Machine-learning estimates, not calculations

| Crystal | Symmetry | Case | Theory | Result |
|---|---|---|---|---|
| 4H-SiC | P63mc | nearest-neighbour pair of C substituting for Si and Ti substituting for Si | ML-HSE06 | binding energy of the complex formed via C_Si(0) + Ti_Si(-1) → C_Si–Ti_Si(-1) 0.26 eV |
| silicon | - | antimony substituting for silicon next to an extra, interstitial manganese atom | ML-estimated HSE06 | binding energy in the neutral charge state 0.2 eV |
| quartz (SiO2) | P3221 | nearest-neighbor pair of substitutional Nb on the Si sublattice and As substituting for Si | surrogate HSE06 | fixed-charge binding energy for As_Si(-1) + Nb_Si(+1) → As_Si–Nb_Si(0) 2.24 eV |
| monoclinic HfO2 | P21/c | O on Hf's site next to Zr on Hf's site | ML-HSE06 | complex binding energy, O_Hf(+1) + Zr_Hf(0) → O_Hf–Zr_Hf(+1) 0.11 eV |
| α-SnO | P4/nmm | Ge atom occupying a Sn site next to Mg replacing a Sn atom | ML-estimated HSE06 | binding energy of the pair in charge state 0 0.08 eV |
| zinc-blende GaP | - | one W atom in place of a host Ga atom immediately neighbouring the Cl_i defect | surrogate HSE06 | binding energy in the neutral charge state 1.37 eV |
| bixbyite In2O3 | - | silicon replacing an indium atom beside cadmium replacing an indium atom | ML-predicted HSE06 | binding energy, neutral complex from neutral partners 2.49 eV |
| bulk 2H-MoS2 | - | Re_Mo substitutional defect directly beside Si at a site normally held by S | estimated HSE06 | binding energy with the Fermi level at the valence band's top 0.41 eV |